Predictions of a model fitted to DFT for known or invented materials:

Task: estimate the ML-r²SCAN result for Hf3ScCoPo3Se12 (Amm2).
Answer: formation energy -0.99 eV/atom

Task: estimate the ML-r²SCAN result for HgSi18N18 (P-3m1).
Answer: predicted band gap 0.70 eV

Task: estimate the ML-DD-RSH-CAM result for Ga on Ge's site in Ge3TeSe2 (P3m1) (remark: further charges may be stable).
Answer: transition level above valence band (0/-1) 0.06 eV

Task: estimate the ML-r²SCAN result for Hf3SnPb4O12 (P21) (at a temperature of 300 K).
Answer: isotopically pure lattice thermal conductivity 1.29 W/(m K)

Task: estimate the ML-r2SCAN+rVV10 with HSE06 band edges result for Fm-3m InTe(110) on P-1 In4Sn3O12(01-1) (remark: this method failed a lab check).
Answer: electron barrier -0.40 eV

Q: What does ML-DD-RSH-CAM give for a vacant Se site in Rb2Y2Te3Se (P3m1) (remark: further charges may be stable)?
A: The transition level above valence band (0/-1) is 2.46 eV.

Task: estimate the ML model of a dielectric-dependent hybrid + spin-orbit coupling result for the interface of Ba0.5Sr0.5ZrO3 with BaSn0.25Ti0.75O3 (substrate: Sr0.5Pb0.5Zr0.25Ge0.75O3(001)) (remark: this method failed a lab check).
Answer: hole barrier from the first layer into the second -0.38 eV

Task: estimate the ML-r²SCAN result for AlTl8Te3F17 (Cmcm).
Answer: formation energy -2.23 eV/atom

Task: estimate the ML-r²SCAN result for the (001) face of YPd2Bi (Cmc21).
Answer: work function 3.94 eV

Q: What does ML-r2SCAN+rVV10 with HSE06 band edges give for an orthorhombic Sr2Nb2O7(010)/SiC(110) (F-43m) heterostructure?
A: The valence offset (film less substrate) is -2.70 eV.

Q: What does ML-r²SCAN give for Y4CuGa3 (Pmm2)?
A: The plasma frequency is 2.79 eV.

Q: What does ML-PBEsol give for Fe23Cu6 (Fm-3m)?
A: The bulk modulus is 195 GPa.

Q: What does ML-r2SCAN+rVV10 give for the (0001) face of Ba4HfS6 (R-3c)?
A: The ionization energy is 4.36 eV.

Q: What does ML-HSE06 give for a vacant Na site in Na2YClO6 (R3) (remark: further charges may be stable)?
A: The transition level above valence band (0/-1) is 0.93 eV.

Q: What does ML-r²SCAN give for melt-quenched amorphous Fe0.78Zr0.14P0.08 (remark: a learned potential made the glass)?
A: The density is 7.28 g/cm³.

Task: estimate the ML model of the study of adsorption in HSE06+D4 (starting from r2SCAN's structures) result for the (100) face of HfTa5C4 (C2/m).
Answer: adsorption energy of H by HSE06+D4 -1.42 eV

Task: estimate the ML-r2SCAN with hybrid band edges result for amorphous P0.9In0.1O2.4 on GaN (remark: a learned potential made the glass; this method failed a lab check).
Answer: electron barrier 4.25 eV

Task: estimate the ML-r²SCAN result for Na3Cd2SbO6 (C2/m) (temperature: 300).
Answer: mean lattice thermal conductivity with one isotope of each element at 300 K by the Boltzmann equation in r2SCAN 4.5 W/(m K)

Q: What does ML-HSE06 + spin-orbit coupling give for the interface of In0.125Ga0.875As with In0.5625Al0.4375As (substrate: InP(001)) (remark: this method failed a lab check)?
A: The electron barrier from the first layer into the second is 0.32 eV.

Task: estimate the ML-r²SCAN result for Tb3Y3SbP3S2 (Cm).
Answer: formation energy -1.93 eV/atom

Task: estimate the ML-r²SCAN result for NaSnO(PO4) (C2/c).
Answer: mean electron effective mass 0.46 m_e

Task: estimate the ML-HSE06 result for K2Ca3Zn3F14 (C2).
Answer: predicted band gap 7.07 eV

Q: What does ML-r2SCAN+rVV10 with HSE06 band edges give for a cubic Si(110)/cubic CoAl2O4(110) heterostructure?
A: The valence offset (film less substrate) is 2.31 eV.

Task: estimate the ML-r²SCAN result for Hf2MnFeAu8 (Pmmm).
Answer: formation energy -0.32 eV/atom

Task: estimate the ML-rev-vdW-DF2 result for Ba7Bi2Sb7Cl7O17 (Cmcm).
Answer: predicted band gap 2.24 eV

Q: What does ML-r2SCAN+rVV10 with HSE06 band edges give for a rhombohedral SrCN2(01-12)/orthorhombic BaTiO3(100) heterostructure?
A: The valence offset (film less substrate) is 1.07 eV.

Task: estimate the ML-r2SCAN+rVV10 result for amorphous Si90Ca10 oxynitride with 72% N (remark: a learned potential made the glass).
Answer: density 2.90 g/cm³

Task: estimate the ML-r2SCAN with HSE06 band edges result for H vacancy in BaGaSiH (P3) (remark: further charges may be stable).
Answer: transition level above valence band (+1/0) 0.56 eV

Task: estimate the ML-r²SCAN result for a film of Ag3Sn on AlGaN2(000-1).
Answer: interface energy 1.79 J/m²

Task: estimate the ML-PBEsol result for Ti3Mo13Hg4 (Pmm2).
Answer: shear modulus 69 GPa

Task: estimate the ML-r2SCAN+rVV10 result for K3Ca2PaTe6 (C2/m).
Answer: mean electron effective mass 21.1 m_e

Q: What does ML-r2SCAN+rVV10 give for a Mg(0001)/α-MoB-type MoB(110) stack (remark: this method failed a lab check)?
A: The work of separation is 2.36 J/m².